Calculated results with some random noise added

Calculations on the Sr–F complex (Sr_Zr–Fᵢ) in monoclinic zirconia (P2₁/c) with approximate HSE (remark: Sr_Zr–F_i(0) can rearrange into a lower defect; the host may rearrange around Sr_Zr–F_i(0); Sr_Zr–F_i can rearrange into a lower defect; the host may rearrange around Sr_Zr(0); the host may rearrange around F_i(0); F_i can rearrange into a lower defect) yield a binding energy (positive if they attract) (between neutral defects) of 1.46 eV.
Calculations on the Y–Y complex (YHf–YHf) in ferroelectric orthorhombic hafnium oxide with approximate HSE yield a binding energy (positive if they attract) (between neutral defects) of 0.65 eV.